Predictions of a model fitted to DFT for possibly hypothetical materials (not calculations):

Mo(110) coating on Al2SiO5(001) (andalusite structure) by ML-r²SCAN+rVV10 with HSE06 band edges → Schottky barrier Φ_n 3.23 eV
Cu(111) coating on Li3PO4(110) (lithiophosphate structure) by ML-r²SCAN+rVV10 with HSE06 band edges → Schottky barrier Φ_n 4.76 eV
Sr(001) on LaInO3(100) (orthorhombic perovskite structure) by ML-r²SCAN+rVV10 with HSE06 band edges → Schottky barrier Φ_n 0.62 eV
Li(110) on TiO2(101) (rutile structure) by ML-r²SCAN+rVV10 with HSE06 band edges → Schottky barrier Φ_n 0.25 eV